Output of a DFT surrogate for real and hypothetical materials.

a-Ti₂₇.₉La₆.₅O₆₅.₆ by ML-r²SCAN+rVV10 (remark: a learned potential made the glass) → Young's modulus 113 GPa
SrTiO₃ (strontium titanium oxide) (R3̄c), (112̄0) surface, from the bulk band edges by ML-DFT-r2SCAN → ionization potential 6.5 eV
Ta₄Pd₂B₃ (tantalum palladium boride) (Pc) by ML-DFT (LDA) → shear modulus 131 GPa
Y₃In₂Fe₃S₁₂ (yttrium indium iron sulfide) (Ia3̄d) by ML-r²SCAN, quasi-harmonic to first order → mean linear thermal expansion at 300 K by r2SCAN 10 10⁻⁶/K
a-Ba₃₁.₁Si₇.₈Al₆.₉O₄₈.₈N₅.₄ by ML-r²SCAN+rVV10 (remark: a learned potential made the glass) → formation energy -2.9 eV/atom
amorphous Si0.6Dy0.4O1.8 on monolayer MoS2 by ML-r²SCAN with hybrid band edges (remark: a learned potential made the glass; this method failed a lab check; 4f levels left out) → electron barrier 2.9 eV
intermetallic Fe₃Ru₃Ni₂(102) slab (Pmm2) by an ML model of the study of adsorption in HSE06+D4 (starting from r²SCAN's structures) → adsorption energy of Cl by HSE06+D4 -1.9 eV
NbAl3 on Ge(111) by ML-r²SCAN with HSE06 band edges (remark: this method failed a lab check) → electron barrier 0.6 eV
bilayer of ScTe by ML-r²SCAN+rVV10 (remark: this method failed a lab check) → work of separation 0.40 J/m²
ordered CdSe₀.₈₇₅S₀.₁₂₅ (F4̄3m), T = 300 K by ML-DFT-r2SCAN → isotopically pure lattice thermal conductivity 6 W/(m K)
TiCoIrGe₂ (titanium cobalt iridium germanide) (P2₁/m) by ML-DFT-r2SCAN → bulk modulus 175 GPa
Fe (110)/BaWO₄ (101) by ML-r²SCAN+rVV10 with HSE06 band edges → electron barrier 1.8 eV
a-Si₂₆Al₇.₅Y₂.₁O₆₀.₆N₃.₉ by ML-DFT-r2SCAN (remark: a learned potential made the glass) → formation energy -2.9 eV/atom
In0.625Ga0.375As0.5625Sb0.4375/InAs on In0.25Al0.75Sb(001) by ML-HSE06+SOC (remark: this method failed a lab check) → electron barrier from the first layer into the second -0.2 eV
BiLu₂BrO₄(110) slab (C2/c) by ML-r²SCAN+D4 → ionization potential 5.9 eV
NbGa3 on Ga2AsP(001) by ML-DFT-r2SCAN → interface energy 1.1 J/m²